ML-r2SCAN, quasi-harmonic to first order gives Cd17La2 (No. 166) an average linear CTE at room temperature (r2SCAN) of 20.1 ppm/°C.

ML-r²SCAN predicts that Pt2Si (I4/mmm) has an average linear thermal expansivity at room temperature of 8.3 ppm/°C.

ML-r²SCAN gives dicobalt arsenide (Co2As) (No. 225) an average linear thermal expansivity at room temperature of 11.9 ppm/°C.

ML-r²SCAN predicts that PtSn2 (No. 225) has an average linear thermal expansivity at room temperature of 13.2 ppm/°C.

ML-r2SCAN, quasi-harmonic to first order predicts that HgLa3S7Sc (No. 13) has an average linear CTE at room temperature (r2SCAN) of 11.8 ppm/°C.

ML-r²SCAN gives CuMgVO4 (Cmcm) an average linear thermal expansivity at room temperature of 12.5 ppm/°C.

ML-r²SCAN predicts that CeSi (Pnma) has an average linear thermal expansivity at room temperature of 10.1 ppm/°C.

ML-r2SCAN, quasi-harmonic to first order gives N4Sc2W (No. 55) an average linear CTE at room temperature (r2SCAN) of 8.9 ppm/°C.

ML-r2SCAN+rVV10 gives Al12As9Bi8Ta3 (No. 215) an average linear thermal expansivity at room temperature of 5.0 ppm/°C.

ML-r²SCAN gives Al3BaCu2Fe3Pd8 (No. 123) an average linear thermal expansivity at room temperature of 13.8 ppm/°C.

ML-r2SCAN+rVV10, quasi-harmonic to first order predicts that AgIn3P2S2 (No. 115) has an average linear CTE at room temperature (r2SCAN) of 3.2 ppm/°C.

ML-r2SCAN, quasi-harmonic to first order gives Sr4Nb2O9 (P-3c1) an average linear CTE at room temperature (r2SCAN) of 9.1 ppm/°C.

ML-r²SCAN gives Sc4Si (No. 114) an average linear thermal expansivity at room temperature of 10.4 ppm/°C.

ML-r2SCAN+rVV10 predicts that Sr2Sb (I4/mmm) has an average linear thermal expansivity at room temperature of 18.0 ppm/°C.

ML-r2SCAN, quasi-harmonic to first order gives Co2S6Ta9 (No. 189) an average linear CTE at room temperature (r2SCAN) of 7.3 ppm/°C.

ML-r2SCAN, quasi-harmonic to first order predicts that As3BNb5 (No. 193) has an average linear CTE at room temperature (r2SCAN) of 8.1 ppm/°C.

ML-r2SCAN, quasi-harmonic to first order predicts that Mo2O7Si2 (No. 12) has an average linear CTE at room temperature (r2SCAN) of 2.3 ppm/°C.

ML-r2SCAN, quasi-harmonic to first order predicts that Al4Mo13TaW2 (No. 123) has an average linear CTE at room temperature (r2SCAN) of 5.9 ppm/°C.

ML-r2SCAN, quasi-harmonic to first order predicts that AuF6Sr (No. 2) has an average linear CTE at room temperature (r2SCAN) of 23.0 ppm/°C.

ML-r2SCAN, quasi-harmonic to first order gives SrRh2Si2 (I4/mmm) an average linear CTE at room temperature (r2SCAN) of 9.9 ppm/°C.

ML-r2SCAN, quasi-harmonic to first order gives calcium metavanadate (CaV2O6) (No. 162) an average linear CTE at room temperature (r2SCAN) of 12.1 ppm/°C.

ML-r²SCAN gives Te8Zr5 (No. 12) an average linear thermal expansivity at room temperature of 13.1 ppm/°C.

ML-r2SCAN, quasi-harmonic to first order gives TiNiP2 (Pnma) an average linear CTE at room temperature (r2SCAN) of 10.5 ppm/°C.

ML-r2SCAN, quasi-harmonic to first order predicts that Hf6ScBN10 (P4/ncc) has an average linear CTE at room temperature (r2SCAN) of 6.9 ppm/°C.

ML-r2SCAN+rVV10, quasi-harmonic to first order gives nickel germanate (Ni2GeO4) (No. 62) an average linear CTE at room temperature (r2SCAN) of 7.6 ppm/°C.

ML-r2SCAN, quasi-harmonic to first order gives Mn3Ni3C (Fd-3m) an average linear CTE at room temperature (r2SCAN) of 11.4 ppm/°C.

ML-r2SCAN+rVV10, quasi-harmonic to first order gives In5La2S10Sc (No. 140) an average linear CTE at room temperature (r2SCAN) of 14.7 ppm/°C.

ML-r2SCAN+rVV10 gives rhodium ditelluride (RhTe2) (No. 164) an average linear thermal expansivity at room temperature of 11.9 ppm/°C.

ML-r2SCAN, quasi-harmonic to first order predicts that Cu2LaMg (No. 194) has an average linear CTE at room temperature (r2SCAN) of 14.9 ppm/°C.

ML-r2SCAN+rVV10, quasi-harmonic to first order predicts that Ba2SnSiS4 (Pmn21) has an average linear CTE at room temperature (r2SCAN) of 15.3 ppm/°C.

ML-r2SCAN, quasi-harmonic to first order predicts that CaCu2O4Sn (No. 127) has an average linear CTE at room temperature (r2SCAN) of 7.0 ppm/°C.

ML-r²SCAN gives strontium sulfate (SrSO4) (No. 88) an average linear thermal expansivity at room temperature of 14.4 ppm/°C.